# Predictions of a model fitted to DFT for possibly hypothetical materials (not calculations)

La<sub>4</sub>N<sub>2</sub>S<sub>3</sub> (space group Pnnm) / an ML model of a calculation of effective masses (r²SCAN on HSE06's structure, without spin-orbit coupling) / average effective mass of holes: 1.65 m₀
C<sub>9</sub>H<sub>14</sub>N<sub>2</sub>O<sub>7</sub> (space group P2<sub>1</sub>) / ML-r²SCAN+rVV10 / effective mass (holes): 12.8 m₀
EuCl<sub>2</sub> (europium(II) chloride) (space group R3m) / ML-r²SCAN+rVV10 / effective mass (holes): 24.4 m₀
KTlHfCl6 (space group P-31c) / ML-r²SCAN+rVV10 / effective mass (holes): 1.83 m₀
ordered Na<sub>0.125</sub>Li<sub>0.875</sub>I (space group Fm-3m) / ML-r²SCAN+rVV10 / effective mass (holes): 1.27 m₀
TlAgRe2O8 (space group P-1) / ML-r2SCAN / effective mass (holes): 5.0 m₀
Ho<sub>3</sub>CuGeS<sub>7</sub> (space group P6<sub>3</sub>) / ML-r2SCAN / effective mass (holes): 1.23 m₀
Rb<sub>2</sub>CaCdP<sub>2</sub> (space group P-4m2) / ML-r²SCAN+rVV10 / effective mass (holes): 1.39 m₀
CdMnS<sub>2</sub> (space group P3m1) / ML-r2SCAN / effective mass (holes): 1.90 m₀
TaNbN2O6 (space group R3) / ML-r²SCAN+U / effective mass (holes): 2.50 m₀
Rb4Ca2BiPbF7 (space group Pc) / ML-r2SCAN / effective mass (holes): 1.03 m₀
Na<sub>8</sub>CaGe<sub>7</sub>S<sub>14</sub>O<sub>2</sub> (space group Pnma) / ML-r²SCAN+rVV10 / effective mass (holes): 3.7 m₀